At the ML-r2SCAN with HSE06 band edges level, ScNi2Ga on CdSe(10-10) (remark: this method failed a lab check) shows a barrier height ΦBn of -0.37 eV.
At the ML-r2SCAN with HSE06 band edges level, La on ZnO(0001) (remark: this method failed a lab check) shows a barrier height ΦBn of -0.10 eV.
At the ML-r2SCAN with HSE06 band edges level, the LaGe/AlN(10-10) metal-semiconductor junction (remark: this method failed a lab check) shows a barrier height ΦBn of 2.39 eV.
According to ML-r2SCAN with HSE06 band edges, the Ca2N/F-terminated diamond(001) metal-semiconductor junction (remark: this method failed a lab check) has a barrier height ΦBn of 0.57 eV.
According to ML-r2SCAN with HSE06 band edges, the TiB2/Ge(110) metal-semiconductor junction (remark: this method failed a lab check) has a barrier height ΦBn of 0.48 eV.
According to ML-r2SCAN with HSE06 band edges, the NbO/H-terminated diamond(001) metal-semiconductor junction (remark: this method failed a lab check) has a barrier height ΦBn of 4.74 eV.
According to ML-r2SCAN with HSE06 band edges, the Pt2Si/β-Ga2O3(100) metal-semiconductor junction (remark: this method failed a lab check) has a barrier height ΦBn of 0.61 eV.
At the ML-r2SCAN with HSE06 band edges level, the MoPt2Si3/GaAs(110) metal-semiconductor junction (remark: this method failed a lab check) shows a barrier height ΦBn of 0.73 eV.
At the ML-r2SCAN with HSE06 band edges level, the Zr3Au/AlGaN2(000-1) metal-semiconductor junction (remark: this method failed a lab check) shows a barrier height ΦBn of 1.24 eV.
At the ML-r2SCAN with HSE06 band edges level, Ni4B3 on diamond(001) (remark: this method failed a lab check) shows a barrier height ΦBn of 4.50 eV.
According to ML-r2SCAN with HSE06 band edges, the PtCoO2/GaN(10-10) metal-semiconductor junction (remark: this method failed a lab check) has a barrier height ΦBn of 1.47 eV.
According to ML-r2SCAN with HSE06 band edges, the NbAl3/Cd2SeTe(110) metal-semiconductor junction (remark: this method failed a lab check) has a barrier height ΦBn of -0.22 eV.
According to ML-r2SCAN with HSE06 band edges, the TiH2/Ge(110) metal-semiconductor junction (remark: this method failed a lab check) has a barrier height ΦBn of 0.48 eV.
According to ML-r2SCAN with HSE06 band edges, the PtGe2/6H-SiC(000-1) metal-semiconductor junction (remark: this method failed a lab check) has a barrier height ΦBn of 1.13 eV.
At the ML-r2SCAN with HSE06 band edges level, the RhTe2/Si(110) metal-semiconductor junction (remark: this method failed a lab check) shows a barrier height ΦBn of 0.57 eV.
At the ML-r2SCAN with HSE06 band edges level, the Nb3Ir/O-terminated diamond(110) metal-semiconductor junction (remark: this method failed a lab check) shows a barrier height ΦBn of 3.40 eV.